Machine-learning estimates, not calculations

Within ML-estimated HSE06, substitutional phosphorus on the germanium sublattice beside substitutional silver on the silicon sublattice in SiGe, ordered as zinc blende (the real alloy is random) is found to have a binding energy for Ag_Si(-2) + P_Ge(+1) → Ag_Si–P_Ge(-1) of 1.29 eV.